Learned estimates of DFT results for known or invented materials

ML-r2SCAN predicts that tetragonal BiNbTa₂(001) surface (P4/nmm) has a DFT-r2SCAN adsorption energy of atomic fluorine of 0.53 eV.
ML-r2SCAN+rVV10 with HSE06 band edges gives an orthorhombic SrZrO₃(001)/tetragonal Ga₂AsP(100) [zincblende (110)] stack a valence band discontinuity ΔEv (positive if higher in SrZrO₃) of -3.51 eV.
ML-r2SCAN+rVV10 gives Sr(111) in contact with Bi₂O₃(−101) (remark: this method failed a lab check) a separation work of 2.11 J/m2.
ML-r2SCAN+rVV10 gives a neutral Cu vacancy in Hf5Rh2Cu3In3Sn2 (R3m) (Cu-rich) a defect formation energy of 1.59 eV.
ML-r2SCAN+rVV10 predicts that monolayer MoSSe (Se side down) on IrTe2 has a work of separation without relaxation of 0.32 J/m2.
an ML model of a dielectric-dependent hybrid+SOC gives PbSn0.5Ti0.5O3/KNb0.5Sb0.5O3 on PrScO3(001) (remark: this method failed a lab check) a valence band discontinuity ΔEv (positive if higher in PbSn₀.₅Ti₀.₅O₃) of 0.98 eV.
ML-r2SCAN+rVV10 predicts that hexagonal AcNHCl (P6₃mc) has a hole effective mass mh* of 3.05 m_e.
ML-r2SCAN+rVV10 with HSE06 band edges gives V(110) in contact with diamond-type C(110) an electron Schottky barrier of 4.02 eV.
ML-r2SCAN+U gives monoclinic V₃IrS₉ (C2/c) a high-frequency dielectric constant of 10.8.
ML-r2SCAN+rVV10 gives Al at infinite dilution in hexagonal carbon (P6₃/mmc) an enthalpy of solution from the pure element of 6.03 eV.
ML-r2SCAN gives monoclinic SnNa₄O₃ (Cc) a shear modulus of elasticity of 21.8 GPa.
ML-r2SCAN+U gives cubic VAgRb₂F₆ (Fm-3m) an average electron effective mass of 18.6 m_e.
ML-r2SCAN predicts that monoclinic W₂Pt₂Ga₇Hf₄ (P2₁) has an estimated band gap of 0.00 eV.
ML-HSE06 predicts that the (001) surface of BaTaVO6 (P21) (from the bulk band edges) has an E_vac − E_VBM of 7.00 eV.
ML-r2SCAN gives monoclinic AlZn₁₁Hf (C2/m) an ωp of 5.08 eV.
ML-r2SCAN+rVV10 with HSE06 band edges predicts that a hexagonal CdS(11-20)/hexagonal Na₃P(0001) stack has a valence band discontinuity ΔEv (positive if higher in CdS) of -1.44 eV.